Approximate values from a learned model for real and hypothetical materials.

Calculations on Au(111) deposited on fluorite-type ThO2(111) with ML-r2SCAN+rVV10 (remark: this method failed a lab check) yield a work of separation W_sep of 0.76 J/m^2.
With ML-r2SCAN+rVV10, we obtain for Pt(111) deposited on ThH2-type Pt2Si(101) (remark: this method failed a lab check) a work of separation W_sep of 3.05 J/m^2.